ordered Ba0.5Sr0.5Cu2 (space group No. 71), neutral Ba vacancy (V(Ba)), Ba-rich chemical potentials / ML-r²SCAN / energy of formation 2.22 eV
NaF(100) [Fm-3m] on a CaBr2(010) [Pnnm] substrate / ML-r2SCAN+rVV10 (remark: this method failed a lab check) / work of interfacial separation 0.17 J/m2
BaAg2Ru2O (space group No. 74) / ML-r²SCAN / electrical resistivity at 300 K 26.3 micro-ohm cm
β-Al0.75Ga1.25O3/β-Al1.25In0.25Ga0.5O3 on β-Al0.25In0.25Ga1.5O3(001) / an ML model of a dielectric-dependent hybrid+SOC (remark: this method failed a lab check) / CBO (β-Al1.25In0.25Ga0.5O3 − β-Al0.75Ga1.25O3) 0.05 eV
ScAl3/N-terminated diamond(001) / ML-r2SCAN with HSE06 band edges (remark: this method failed a lab check) / n-SBH 3.15 eV
LaYIrO6 (space group P-31c), F on O's site / ML-HSE06 (remark: further charges may be stable) / (+1/0) thermodynamic transition level above the valence band edge 1.42 eV
ordered Ga0.25Al0.75Sb (space group No. 121) / ML-r²SCAN / estimated bandgap energy 1.15 eV
La2Si2O7 (space group P-1), interstitial Li, in the growth that favours it most / ML-r2SCAN with HSE06 band edges (remark: further charges may be stable) / ΔHf (EF = E_VBM + Eg/2) 0.11 eV
ordered ZnTe0.75Se0.25 (space group No. 215), Li at the Zn position (Li(Zn)) / ML-r2SCAN+rVV10 with HSE06 band edges (remark: further charges may be stable) / (0/−1) thermodynamic transition level above the valence band edge 0.07 eV
Ir4Ga8Si (space group Cmce) / ML-r²SCAN / ΔHf -0.45 eV/atom
AlP0.25As0.75–Ge heterointerface on a (110) InP substrate / ML-HSE06+SOC (remark: this method failed a lab check) / VBO (AlAs0.75P0.25 − Ge) -1.18 eV
LaRh3/InGaAs2(001) / ML-r²SCAN / interfacial energy -0.46 J/m2
BaTa2Al3VCo3 (space group P4/mmm), (111) surface / ML-RPBE / H adsorption energy (RPBE) -0.77 eV
CdSrSnF6 (space group No. 149) / ML-r²SCAN / shear modulus G 14.1 GPa
Pd(100)–ML MoS2 interface / ML-r2SCAN+rVV10 / unrelaxed work of separation W_sep 1.66 J/m2
Ti3C2Cl2–ML WSe2 interface / ML-r2SCAN+rVV10 / unrelaxed work of separation W_sep 0.28 J/m2